Estimates, from a fitted model

Columns: ML-estimated band gap [eV]; ML-estimated formation enthalpy [eV/atom]
CsEr<sub>0.98</sub>In<sub>0.02</sub>ZnTe<sub>3</sub>, 1.75 -1.22
Cr<sub>2</sub>Zn<sub>6</sub>V<sub>5</sub>Y<sub>3</sub>O<sub>26</sub>, 2.37 -2.57
Cd<sub>6</sub>Se<sub>5</sub>Cl<sub>2</sub>, 2.06 -0.80
SrBa<sub>2</sub>SO<sub>6</sub>, 5.26 -2.79
SnIS3, 1.94 -0.32
La<sub>0.5</sub>Er<sub>0.5</sub>H<sub>3</sub>, 2.22 -0.61
Sm4ScSbO9, 3.74 -3.39
Zn<sub>3</sub>SeS<sub>2</sub>, 3.16 -1.00
AlKS<sub>2</sub>, 4.48 -1.56
SiRuTe, 0.89 -0.39
BiOsS, 0.59 -0.17
BaLa2NiO5, 2.33 -2.99
K2SiAs2, 1.57 -0.54
NaCu(OH)3·3H2O (space group P-1), 3.40 -1.12
Zn<sub>0.36</sub>Mn<sub>0.64</sub>Ga<sub>2</sub>Se<sub>4</sub>, 2.45 -0.80
Cu<sub>3</sub>As<sub>0.42</sub>Sb<sub>0.58</sub>S<sub>4</sub>, 1.01 -0.26